Values estimated by a neural network (not simulated directly)

| formula | space group | case | functional | remark | result |
|---|---|---|---|---|---|
| Li2Mg3SnP4 | P-3m1 | - | ML-r²SCANh | - | ε<sub>∞</sub> 7.7 |
| monoclinic InScZrMg<sub>2</sub>SiN<sub>6</sub> | C2/c | T = 300 K | ML-r2SCAN meta-GGA | - | isotopically pure lattice thermal conductivity 8 W/m-K |
| monoclinic Au<sub>2</sub>FeCuO<sub>4</sub> | P2/m | Vac<sub>O</sub><sup>0</sup> defect, O-rich chemical potentials | ML-r2SCAN meta-GGA | - | energy of formation 2.5 eV |
| Zn2SnO4 | Cmmm | Sb on Sn's site | ML-r²SCAN with HSE06 band edges | further charges may be stable | E(+1/0) - E<sub>VBM</sub> 2.5 eV |
| orthorhombic ReCe<sub>2</sub>C<sub>2</sub> | Pnma | - | ML-r2SCAN meta-GGA | - | incompressibility 105 GPa |
| film of LaPt<sub>2</sub>(111) [Fd-3m] on SmSF(001) [P4/nmm] | - | - | ML-r²SCAN+rVV10 with HSE06 band edges | this method failed a lab check; 4f levels left out | Schottky barrier Φ<sub>n</sub> -0.2 eV |
| Fr2TiTe3O12 | R-3m | neutral O vacancy, O-rich | ML-r²SCAN+U | - | energy of formation 2.2 eV |
| tetragonal SnHfO<sub>4</sub> | P4<sub>1</sub>22 | temperature: 300 | ML-r2SCAN meta-GGA | - | Tr(κ<sub>L</sub>)/3 of the isotopically pure material at 300 K (BTE, r2SCAN functional) 14 W/m-K |
| Fe6ZnInN2 | R-3m | neutral N vacancy, N-rich | ML-DFT-LDA | - | energy of formation 1.3 eV |
| amorphous Nb<sub>2</sub>O<sub>5</sub>-doped TeO<sub>2</sub> (22 mol% Nb<sub>2</sub>O<sub>5</sub>) | - | - | ML-r²SCAN with HSE06's shift | a learned potential made the glass; this method failed a lab check | predicted Tauc gap 3.6 eV |
| amorphous Si0.9Dy0.1O1.95 on GaN | - | - | ML-r²SCAN with hybrid band edges | a learned potential made the glass; this method failed a lab check; 4f levels left out | E<sub>c</sub>(insulator) - E<sub>c</sub>(semiconductor) 3.8 eV |
| a-Sn<sub>0.9</sub>Al<sub>0.1</sub>O<sub>1.95</sub>/gallium nitride | - | - | ML-r²SCAN with hybrid band edges | a learned potential made the glass; this method failed a lab check | E<sub>c</sub>(insulator) - E<sub>c</sub>(semiconductor) -1.0 eV |